Values estimated by a neural network for possibly hypothetical materials (not first-principles results).

* WSSe monolayer (S side down)/Mg(0001): ML-r²SCAN+rVV10 unrelaxed work of separation W_sep 0.53 J/m2
* monolayer PdSe2 on Cu3Au(111): ML-r²SCAN+rVV10 unrelaxed work of separation W_sep 1.46 J/m2
* ZrS2 monolayer/Ta(110): ML-r²SCAN+rVV10 unrelaxed work of separation W_sep 3.12 J/m2
* TiS3 monolayer/Pt(100): ML-r²SCAN+rVV10 unrelaxed work of separation W_sep 2.16 J/m2